| Formula | Symmetry | Method | Electronic permittivity |
|---|---|---|---|
| SrLaMnN4 | P21/m | ML-r2SCAN meta-GGA | 6.14 |
| SrTiV2O8 | C2/m, no. 12 | ML-r2SCAN meta-GGA | 4.12 |
| SrMnF4 | I4/mcm, no. 140 | ML-HSE06 hybrid DFT | 2.18 |
| SrCuCrF6 | P-31c, no. 163 | ML-HSE06 hybrid DFT | 2.35 |
| Sr12Y8Te7Se16S | C2, no. 5 | ML-r²SCAN and r²SCAN+rVV10 | 5.90 |
| RaCuNbS4 | I-4, no. 82 | ML-r2SCAN meta-GGA | 5.63 |
| SrAl12O19 | P63mc, no. 186 | ML-r2SCAN meta-GGA | 3.10 |
| GdGaO3 | P21/m, no. 11 | ML-r2SCAN meta-GGA | 3.73 |
| CsIn3Sb2Te2 | I-4m2, no. 119 | ML-HSE06 hybrid DFT | 9.5 |
| SrSO3 | P21/m | ML-r2SCAN meta-GGA | 3.00 |
| InGeTaO6 | P-31c | ML-r²SCAN and HSE06 | 4.16 |
| Lu3NbO7 | Cmcm | ML-HSE06 hybrid DFT | 4.30 |